Estimates, from a fitted model

Columns: ML-estimated coefficient of linear thermal expansion [10⁻⁶/K]; ML-estimated temperature of fusion [K]
Pt0.78Rh0.22: 9.0, 1844
B₄Ti₃O₁₂ (R3̄): 9.4, 1259
Li₂Si₄As₃N₁₁: 6.5, 1371
Rb₃B₄Cl₁₂F₃: 38.7, 379
Mn3B2(SrO4)3: 8.9, 1617
Al2In12TaTe22: 12.3, 964
Li2N2O9Zn3: 21.6, 830
Cu₅Fe: 16.4, 1133
EuO₂: 11.7, 2088
SmCRu₂Ge: 8.5, 1849
Ag₂In₈S₁₃: 10.9, 1326
Sn2Si (Pnma): 5.9, 757
CaO₂: 16.7, 1671
Pb₂CrBa₂O₉ (P1̄): 12.8, 1255
InLa: 12.9, 1456
SrBi2O4: 17.7, 1174